Calculated results with some random noise added

Crystal  Space group  Case  Method  Remark  Result
SnO2  P42/mnm  As migration by the interstitial mechanism, rutile, charge +3  approximate r²SCAN  r2SCAN's barrier changed by -0.36 eV from the smaller supercell to the larger, so it may not be converged in the cell's size  ΔEm for 3D migration 1.26 eV
YOF  R-3m  K migration by the interstitial mechanism, rhombohedral, charge +1  approximate HSE  -  Em in the (0 0 1) plane 2.82 eV
corundum Al₂O₃  R3̄c, no. 167  interstitial Hf (Hfᵢ) diffusion, net charge +4  approximate r²SCAN  1 of the search's elastic bands or relaxations gave no result, which could hide a lower path  ΔEm for 3D migration 4.46 eV
Y3Al5O12  Ia-3d  Be migration by the interstitial mechanism, garnet, charge +2  approximate HSE  -  ΔEm for 3D migration 1.41 eV
rock-salt MgO  Fm3̄m, no. 225  interstitial Zr (Zrᵢ) diffusion, net charge +4  approximate r²SCAN  1 of the search's elastic bands or relaxations gave no result, which could hide a lower path; r2SCAN's barrier changed by -0.43 eV from the smaller supercell to the larger, so it may not be converged in the cell's size  ΔEm for 3D migration 3.81 eV
rutile TiO₂  P4₂/mnm, no. 136  interstitial He (Heᵢ) diffusion, net charge 0  approximate HSE  -  Em along [0 0 1] 0.29 eV
Nb  Im-3m  Au migration by the vacancy mechanism, bcc, on Nb's site, paired with a vacancy of Nb  approximate r²SCAN  -  ΔEm for 3D migration 1.16 eV
ordered ferroelectric HfZrO₄  Pc, no. 7  interstitial P (Pᵢ) diffusion, singly negative  approximate HSE  -  Em along [0 0 1] 0.94 eV
Si2N2O  Cmc21  Sn migration by the interstitial mechanism, orthorhombic, charge +2  approximate HSE  -  Em along [0 0 1] 1.17 eV
SiC  P63mc  F migration by the interstitial mechanism, 4H, charge +1  approximate HSE  -  Em in the (0 0 1) plane 2.38 eV
ordered crystalline InGaZnO₄  P2/m, no. 10  interstitial Au (Auᵢ) diffusion, singly positive  approximate r²SCAN  r2SCAN's barrier changed by +0.31 eV from the smaller supercell to the larger, so it may not be converged in the cell's size  Em along [0 1 0] 1.17 eV
fluorite-type CaF₂  Fm3̄m, no. 225  diffusion of Ca-site Si via Ca vacancies, net charge 0  approximate r²SCAN  -  ΔEm for 3D migration 1.59 eV